Formula	Method	Remark	Result
Si0.03125Ge0.96875/ZnS0.625Se0.25Te0.125 on GaAs(110)	ML-HSE06 + spin-orbit coupling	this method failed a lab check	CBO (ZnS₀.₆₂₅Se₀.₂₅Te₀.₁₂₅ − Si₀.₀₃₁₂₅Ge₀.₉₆₈₇₅) 0.0 eV
GaAsSb (Sb fraction 0.5)–InAs heterointerface, coherently strained to (110)-oriented InP	ML-HSE06 + spin-orbit coupling	this method failed a lab check	CBO (InAs − GaAs₀.₅Sb₀.₅) -0.5 eV
Hg₀.₃₇₅Zn₀.₆₂₅S₀.₆₂₅Se₀.₃₇₅–InAlP (In fraction 0.125) heterointerface, coherently strained to (110)-oriented In₀.₇₅Al₀.₂₅P₀.₉₃₇₅Sb₀.₀₆₂₅	ML-HSE06 + spin-orbit coupling	this method failed a lab check	CBO (In₀.₁₂₅Al₀.₈₇₅P − Hg₀.₃₇₅Zn₀.₆₂₅S₀.₆₂₅Se₀.₃₇₅) 0.7 eV
In₀.₃₁₂₅Al₀.₀₆₂₅Ga₀.₆₂₅As–Al₀.₅₆₂₅Ga₀.₄₃₇₅As₀.₆₈₇₅P₀.₃₁₂₅ heterointerface, coherently strained to (001)-oriented GaP	ML-HSE06 + spin-orbit coupling	this method failed a lab check	CBO (Al₀.₅₆₂₅Ga₀.₄₃₇₅As₀.₆₈₇₅P₀.₃₁₂₅ − In₀.₃₁₂₅Al₀.₀₆₂₅Ga₀.₆₂₅As) 0.1 eV
Al₀.₂₅Ga₀.₇₅As₀.₆₂₅Sb₀.₃₇₅–Al₀.₈₁₂₅Ga₀.₁₈₇₅As₀.₅Sb₀.₅ heterointerface, coherently strained to (001)-oriented In₀.₈₇₅Al₀.₁₂₅As	ML-HSE06 + spin-orbit coupling	this method failed a lab check	CBO (Al₀.₈₁₂₅Ga₀.₁₈₇₅As₀.₅Sb₀.₅ − Al₀.₂₅Ga₀.₇₅As₀.₆₂₅Sb₀.₃₇₅) 0.4 eV
In0.4375Ga0.5625As/Al0.125Ga0.875As0.875Sb0.125 on Zn0.75Cd0.25Se(001)	ML-HSE06 + spin-orbit coupling	this method failed a lab check	CBO (Al₀.₁₂₅Ga₀.₈₇₅As₀.₈₇₅Sb₀.₁₂₅ − In₀.₄₃₇₅Ga₀.₅₆₂₅As) 0.4 eV
In₀.₅Ga₀.₅As₀.₅₆₂₅Sb₀.₄₃₇₅–In₀.₀₆₂₅Ga₀.₉₃₇₅As₀.₃₁₂₅Sb₀.₆₈₇₅ heterointerface, coherently strained to (001)-oriented GaSb	ML-HSE06 + spin-orbit coupling	this method failed a lab check	CBO (In₀.₀₆₂₅Ga₀.₉₃₇₅As₀.₃₁₂₅Sb₀.₆₈₇₅ − In₀.₅Ga₀.₅As₀.₅₆₂₅Sb₀.₄₃₇₅) 0.2 eV
InAs0.375P0.625/MgSe on InP(001)	ML-HSE06 + spin-orbit coupling	this method failed a lab check	CBO (MgSe − InAs₀.₃₇₅P₀.₆₂₅) 0.9 eV
HgZnTe (Hg fraction 0.4375)–CdMgTe (Cd fraction 0.9375) heterointerface, coherently strained to (001)-oriented Cd₀.₃₁₂₅Mg₀.₆₈₇₅Se₀.₅Te₀.₅	ML-HSE06 + spin-orbit coupling	this method failed a lab check	CBO (Cd₀.₉₃₇₅Mg₀.₀₆₂₅Te − Hg₀.₄₃₇₅Zn₀.₅₆₂₅Te) 0.3 eV
Ge/Hg0.375Zn0.625S on GaAs(001)	ML-HSE06 + spin-orbit coupling	this method failed a lab check	CBO (Hg₀.₃₇₅Zn₀.₆₂₅S − Ge) -0.4 eV
InGaAs (In fraction 0.5625)–GaAsSb (Sb fraction 0.5) heterointerface, coherently strained to (001)-oriented In₀.₃₇₅Al₀.₆₂₅As	ML-HSE06 + spin-orbit coupling	this method failed a lab check	CBO (GaAs₀.₅Sb₀.₅ − In₀.₅₆₂₅Ga₀.₄₃₇₅As) 0.5 eV
In₀.₁₂₅Al₀.₆₈₇₅Ga₀.₁₈₇₅N–InAlN (In fraction 0.125) heterointerface, coherently strained to (0001)-oriented ZnO	ML-HSE06 + spin-orbit coupling	this method failed a lab check	CBO (In₀.₁₂₅Al₀.₈₇₅N − In₀.₁₂₅Al₀.₆₈₇₅Ga₀.₁₈₇₅N) 0.2 eV
In₀.₄₃₇₅Ga₀.₅₆₂₅As₀.₃₁₂₅Sb₀.₆₈₇₅–InSb heterointerface, coherently strained to (001)-oriented In₀.₅₆₂₅Al₀.₄₃₇₅P	ML-HSE06 + spin-orbit coupling	this method failed a lab check	CBO (InSb − In₀.₄₃₇₅Ga₀.₅₆₂₅As₀.₃₁₂₅Sb₀.₆₈₇₅) -0.2 eV
InP–Al₀.₇₅Ga₀.₂₅As₀.₆₈₇₅Sb₀.₃₁₂₅ heterointerface, coherently strained to (110)-oriented InP	ML-HSE06 + spin-orbit coupling	this method failed a lab check	CBO (Al₀.₇₅Ga₀.₂₅As₀.₆₈₇₅Sb₀.₃₁₂₅ − InP) 0.6 eV
In₀.₃₇₅Ga₀.₆₂₅As₀.₈₁₂₅Sb₀.₁₈₇₅–CdTe heterointerface, coherently strained to (001)-oriented InP	ML-HSE06 + spin-orbit coupling	this method failed a lab check	CBO (CdTe − In₀.₃₇₅Ga₀.₆₂₅As₀.₈₁₂₅Sb₀.₁₈₇₅) 0.6 eV
AlGaAs (Al fraction 0.9375)–AlGaAs (Al fraction 0.1875) heterointerface, coherently strained to (110)-oriented GaAs	ML-HSE06 + spin-orbit coupling	this method failed a lab check	CBO (Al₀.₁₈₇₅Ga₀.₈₁₂₅As − Al₀.₉₃₇₅Ga₀.₀₆₂₅As) 0.0 eV